# Learned estimates of DFT results for real and hypothetical materials

Fd-3m C(100)/C2/m Lu2Si2O7(110) by ML-r²SCAN+rVV10 (remark: this method failed a lab check) → work of separation 1.57 J/m²
Os(0001) on top of GaN(10−10) by ML-r²SCAN+rVV10 with HSE06 band edges → electron barrier 1.50 eV
P4_2/m PdS(101)/F-43m AlSb(110) heterojunction by ML-r²SCAN+rVV10 with HSE06 band edges → valence offset (film less substrate) -0.48 eV
Li2Ag2ScTe4 (#164), (10-13) face by ML-r2SCAN meta-GGA → work function 5.16 eV
Nb3WMo (I4mm), (001) surface by ML-r2SCAN meta-GGA → adsorption energy of H by r2SCAN -0.94 eV
RuAl(110) on NiGe(210) (MnP structure) by ML-r²SCAN+rVV10 (remark: this method failed a lab check) → work of separation 3.04 J/m²
ordered CuInTe1.5S0.5 (#5), Sn on the In site by ML-r²SCAN+rVV10 with HSE06 band edges (remark: further charges may be stable) → transition level above valence band (+1/0) 0.73 eV
MgNpTi3Cd6O16 (#115), In on the Cd site by ML-r²SCAN with HSE06 band edges (remark: further charges may be stable) → transition level above valence band (+1/0) 2.75 eV